V(N) in Al14Si3N18 [P3m1] was studied in ML-DD-RSH-CAM (remark: further charges may be stable), where its E(−/0) - E_VBM equals 5.2 eV.

Within ML-DFT (r2SCAN), InAu5Ag4 [P4/mmm] is found to have a predicted energy gap of 0.0 eV.

Within ML-r²SCAN+U, Fr2KVSF5 [I4mm] is found to have a conduction-band effective mass of 17 m0.

Within ML-r²SCAN+rVV10, NaCl (100) on a Zr3O (10-11) substrate, lattice match 4 (remark: this method failed a lab check) is found to have a W_sep of 0.8 J/m².

Within ML-DFT (r2SCAN), the (1 1 1) surface of Ca2Sn (dicalcium stannide) [Fm-3m] is found to have an E_vac − E_VBM of 3.0 eV.

amorphous Ge24Sb21Se46Si9 was studied in ML-hybrid DFT (HSE06) (remark: a learned potential made the glass), where its predicted band gap (tail states excluded) equals 1.7 eV.

The (1 0 0) surface of Ti3CdN2 [P-43m] was studied in ML-DFT-PBEsol, where its work function equals 3.5 eV.

Within ML-DFT (r2SCAN), amorphous Si0.5Sr0.35Y0.15O1.575 (remark: a learned potential made the glass) is found to have a formation energy per atom of -3.2 eV/atom.

Within ML-r²SCAN+rVV10 with HSE06 band edges, Pbcm CaNb2O4(010) on F-43m CdS(110) is found to have a VBO (CaNb2O4 relative to CdS) of 2.2 eV.

HgZn4TeSe4 [I-4m2] (at 300 K) was studied in ML-r²SCAN+rVV10, where its isotope-pure lattice thermal conductivity (LTC) equals 2.4 W m⁻¹ K⁻¹.

The (010) surface of Mg2InSbN4 [Pmn21] (from the bulk band edges) was studied in ML-hybrid DFT (HSE06), where its E_vac − E_VBM equals 5.8 eV.

The (0001) surface of ordered Mg3As1.5P0.5 [P-3m1] was studied in ML-r²SCAN+rVV10, where its E_vac − E_VBM equals 4.1 eV.

The (1 0 0) surface of Sr5B4O10F2 [C2/c] (from the bulk band edges) was studied in ML-DFT (r2SCAN), where its E_vac − E_VBM equals 5.1 eV.

Within ML-DFT (r2SCAN), Na3Sc2NpS6 [C2/m] is found to have a conduction-band effective mass of 0.7 m0.

a-Ge0.6Hf0.4O1.71N0.19 on 1L WS2 was studied in ML-r²SCAN with hybrid band edges (remark: a learned potential made the glass; this method failed a lab check), where its conduction band offset (Ge0.6Hf0.4O1.71N0.19 relative to WS2) equals 0.9 eV.

A dilute Sb solute in Nb [Im-3m] was studied in ML-DFT (r2SCAN), where its solution enthalpy referenced to the pure solute element equals -1.1 eV.